# Approximate values from a learned model for possibly hypothetical materials

Calculations on hexagonal AuS2 (P63/mmc) with ML-HSE yield an estimated energy gap of 0.00 eV.

Calculations on Fm-3m ZrN(100) on R-3m KLaTe2(10-14) with ML-r2SCAN+rVV10 with HSE06 band edges (remark: this method failed a lab check) yield a Schottky barrier Φ_n of 0.17 eV.